Surrogate-model predictions.

Crystal  Symmetry  Case  Functional  Remark  Result
Sc5Sn3C  P63/mcm  (11-20) slab  ML-r²SCAN  -  work function Φ 4.43 eV
NdCuGe2  Cmcm  (310) slab  ML-RPBE  -  H adsorption energy (RPBE) 0.11 eV
CdC(BO3)2  R-3  -  ML-r²SCAN  -  direction-averaged phonon thermal conductivity of the isotopically pure crystal at 300 K from the Boltzmann transport equation with r2SCAN 7.5 W/mK
PtW7Se16  P1  (011) slab  ML-r2SCAN+rVV10  -  surface energy per unit area 0.70 J m-2
GaP (110) [F-43m] covered by MgWO4 (010) [P2/c]  -  -  ML-r2SCAN+rVV10 with HSE06 band edges  -  band offset VBM(MgWO4) − VBM(GaP) -3.00 eV
Mg2Sb4SiI8  P3m1  (0001) surface  ML-r2SCAN+rVV10  -  ionization energy 4.90 eV
Mo2O4(P2O7)  Pc  -  ML-r2SCAN+U and HSE06  -  total (electronic + ionic) dielectric constant 9.2
R-3m CuCrO2(1-102) on Pn-3m Cu2O(110)  -  -  ML-r2SCAN+rVV10 with HSE06 band edges  -  band offset VBM(CuCrO2) − VBM(Cu2O) -0.52 eV
Au71B20Zr9 glass  -  -  ML-r²SCAN  a learned potential made the glass  mass density (ρ) 13.95 g/cm^3
VInBTe4  Pmmm  -  ML-r2SCAN+rVV10  -  shear modulus of elasticity 18.6 GPa
SrGe(BO3)2  R-3  -  ML-r²SCAN  without LO-TO splitting  maximum zone-center phonon frequency (no LO-TO splitting) 1252 cm^-1
Te3Pt2B3  Cmcm  -  ML-r²SCAN  -  shear modulus of elasticity 22.1 GPa
Sc2MnAsP2Rh  P3m1  (10-11) slab  ML-r²SCAN  -  surface energy per unit area 1.17 J m-2
Ca2Nb2O7  C2/m  interstitial O  ML-HSE  further charges may be stable  (0/+1) CTL above the VBM 1.18 eV
Ge0.5625Si0.4375/Ge0.125Si0.875 interface grown on Si(001)  -  -  ML-HSE06 + SOC  this method failed a lab check  band offset CBM(Si0.875Ge0.125) − CBM(Si0.4375Ge0.5625) -0.16 eV
lithium tetrabromozincate  P-31m  -  ML-r2SCAN+rVV10  without LO-TO splitting  maximum zone-center phonon frequency (no LO-TO splitting) 302 cm^-1
Sn (100) coating on Si2N2O (110)  -  -  ML-r2SCAN+rVV10 with HSE06 band edges  -  n-type barrier height 4.21 eV
amorphous Si37Bi22Te41  -  -  ML-r2SCAN+rVV10  a learned potential made the glass  formation energy relative to the pure elements 0.02 eV per atom
Yb5Bi2InS12  C2/c  -  ML-HSE  -  E_form -1.41 eV per atom
CuZn on 3C-SiC (001)  -  -  ML-r²SCAN  -  interfacial energy per unit area (γ_int) 1.82 J m-2
Pt2Si (101) [I4/mmm] deposited on CaS (100) [Fm-3m]  -  -  ML-r2SCAN+rVV10 with HSE06 band edges  this method failed a lab check  n-type barrier height 1.38 eV
Zr2Sc6Be3ZnN4  R-3m  (21-34) slab  ML-r²SCAN  -  surface energy per unit area 1.69 J m-2
GaP/AlP0.4375As0.5625 interface grown on In0.375Ga0.625As(001)  -  -  ML-HSE06 + SOC  this method failed a lab check  band offset CBM(AlAs0.5625P0.4375) − CBM(GaP) 0.01 eV
calcium ruthenium trioxide  R-3c  (10-11) slab  ML-r²SCAN  -  surface energy per unit area 1.48 J m-2